However they are worded, all statements below give machine-learned estimates of the named method's results, not calculations or measurements. Some random noise has been added.

Method: ML-predicted r²SCAN; property: segregation energy (dopant energy at the best interface site minus that inside the semiconductor); structure: an interface between Er5Si3 and Si(100) containing the As_Si substitutional defect (remark: an idealized interface); value: about -1.1 eV.
The ML-predicted HSE prediction for the Eb for neutral defects (positive means attraction) of Bi incorporated on the O sublattice neighboring Sb incorporated on the O sublattice (Bi_{O}–Sb_{O}) in anatase titanium dioxide (I4₁/amd) is 1.85 eV.
The predicted film-substrate work of separation (including relaxation, with the impurity remaining on the surface where it is more stable) for the Nb(110)/Ti2N(111) interface after the addition of 2.3 atoms/nm² of C (remark: not checked against measurements), using ML-predicted r²SCAN, is 3.2 J m⁻².
The bulk-to-interface transfer energy (dopant energy at the best interface site minus that in the semiconductor) obtained with ML-predicted r²SCAN for an extra Fe atom between lattice sites placed at the Ag3Sn-on-Si(100) interface (remark: an idealized interface) is -1.20 eV.
The ML-predicted HSE number for the trapping energy (energy released when the neutral cluster binds one more neutral interstitial) of a vacancy whose nearest neighbours include four Be in diamond cubic Si with the Cu_i defect attached is about 2.2 eV.
Estimated cluster binding energy (isolated neutral vacancy and dopants minus the neutral cluster) for a single GaMg3V defect in diamond-cubic germanium (Fd-3m) (ML-predicted HSE): about 4.1 eV.
For the pairing energy (neutral pair from neutral constituents, > 0 is attractive) for N on S's site next to interstitial Zn in zinc-blende ZnS (F-43m), the ML-predicted HSE value is 3.87 eV.
Result for the Mo(110)/polar orthorhombic hafnia-type HfO2(100) interface with H at 7.9 atoms per nm² (remark: this method failed a lab check: a work of adhesion's change between two substrates), ML-predicted r2SCAN+rVV10 level, relaxed work of separation (impurity left on the energetically preferred surface): about 1.7 J m⁻².
With exchange and correlation described by ML-predicted HSE, the binding energy (positive if they attract) (between neutral defects) for As on S's site next to interstitial W in 2H-MoS2 (P63/mmc) is 1.6 eV.
Here the binding energy (positive if they attract) (between neutral defects) for an As–Co defect pair (As_Zn–Coᵢ) in cubic zinc(II) selenide is given by ML-predicted HSE as about 2.0 eV.
For the Ag(001)-on-TeO2(101) interface carrying 7.0e14 S atoms per square centimetre (remark: not checked against measurements), we find the ML-predicted r²SCAN work of separation to be 0.08 J m⁻².
At the ML-predicted r2SCAN+rVV10 level, the interfacial work of separation (both surfaces relaxed, impurity retained by the one that binds it more strongly) for an overlayer of Ta(110) on Pd2Si(10-11) with 0.18 ML of O at the buried interface (remark: this method has passed no lab check, and failed one on pairs that react) is 3.2 J m⁻².
ML-predicted HSE puts the binding energy (positive if they attract) (between neutral defects) for the S_i-W_Ge associate in zinc-blende Si0.5Ge0.5 (an ordered alloy) at about 1.6 eV.
Q: What is the ML-predicted r²SCAN interface segregation energy for N occupying one Si site at the interface of Lu on Si(110) (remark: an idealized interface)? A: -3.5 eV.
The entry for the complex formed by Sb on the Si site and a Si-site vacancy in zincblende Si$_{0.5}$Ge$_{0.5}$ (an ordered alloy) records the ML-predicted HSE binding energy of the complex for neutral defects (isolated defects minus complex) as 1.79 eV.
The entry for a bismuth-on-carbon substitution paired with a fluorine-on-carbon substitution (BiC–FC) in 4H-silicon carbide records the ML-predicted HSE pair binding energy (neutral pair from neutral constituents, positive = bound) as 1.6 eV.
The ML-predicted HSE incremental interstitial binding energy for a vacancy whose nearest neighbours include two As in Si after capturing S at an interstitial site (remark: all defects neutral) is 3.44 eV.
The ML-predicted r²SCAN data give the minimum segregation energy (interface minus semiconductor interior, at the most favourable site) for an extra Zr atom between lattice sites sitting between the a-Mg0.8Al0.2O1.1 film and the Si(100) surface (remark: an idealized interface; a learned potential made the glass) as -1.3 eV.
